# ML estimates for known or invented materials

[ML-r2SCAN+D4] Ge3Sb4O12 (110) surface (I-43d): E_surf = 0.9 J/m^2
[ML-hybrid DFT (HSE06)] CdGeAs2 (I-42d), V(As) (remark: further charges may be stable): (0/-) CTL above the VBM = 0.2 eV
[ML-r2SCAN+rVV10] monolayer GaTe on Zn(10-10): Wad (unrelaxed) = 0.3 J/m^2
[ML-hybrid DFT (HSE06)] NaNiPO4 (P21/c): electronic part of the relative permittivity (εel) = 2.7